Surrogate-model predictions for materials that may not exist.

According to ML-r2SCAN, CoInLa₃S₇ (space group P6₃) (absolute temperature 300 K) has a 50% thermal conductivity accumulation frequency of 31.6 cm⁻¹.
According to ML-r2SCAN+U, Cr₂GaNa₃O₆ (space group C2/m) (absolute temperature 300 K) has a 50% thermal conductivity accumulation frequency of 112 cm⁻¹.
At the ML-r2SCAN+rVV10 level, AsCa₄NTe (space group Cmcm) (absolute temperature 300 K) shows a 50% thermal conductivity accumulation frequency of 49.7 cm⁻¹.
At the ML-r2SCAN level, GaO₄ScSr (space group I4mm) (absolute temperature 300 K) shows a 50% thermal conductivity accumulation frequency of 70.0 cm⁻¹.